Estimates, from a fitted model

For each compound: ML-estimated band gap [eV]; ML-estimated fusion temperature [K]
S2TlYb: 1.73 1443
K3Ta2Te11Yb: 0.59 1014
Tb4Ti0.9La0.1Se4O4: 0.31 1863
Co3In1.6Al0.4S2: 0.40 1211
Li3ZrBi3P2S13: 1.65 1049
Mo0.6W0.4S0.28Se1.72: 1.65 1456
Bi5IS0.05O6.95: 2.65 1144
O2TlTm: 2.64 1694
Al0.95Ga0.05Sb0.42As0.58: 1.63 1423
K3Y0.99Ce0.01As2O8 (P2_1/m, #11): 5.44 1491
KTaGeS6: 2.06 1051
Rb2Ge0.94Sn0.06Sb2: 0.92 805
Rb2Se5Si2: 2.81 824
CdI1.94Cl0.06: 3.55 757
Sn0.95Pb0.05I2: 2.30 587
Ca2CdSiCN4: 3.24 1546
I-42d Ga2SnS: 0.97 803
B4FeNa6Nb7O28: 2.92 1396
Imm2 CdZn4SeTe4: 2.00 1401
Cd0.06Ga0.8Sb0.94Te0.2: 0.66 870
CdGe0.08Si0.92As2: 1.46 1103
Er0.05Y0.95BSeO2: 3.37 1400
Cd0.94Zn0.06Se: 1.76 1445
F-43m Mg0.05Sc0.95NiSb: 0.31 1692
Al1.4Y0.6O3: 6.69 2195
Al2PtS4: 1.79 1458
Sn0.92Ge0.08Se: 0.84 948
Zn0.18Mn0.82Ga2Se4: 2.51 1268
Ga2GeS6Si: 2.83 1031
H5SbPCO4F: 4.69 497
Se3Sr (P-42_1m, #113): 1.57 1062
ErNaTe2: 2.23 1573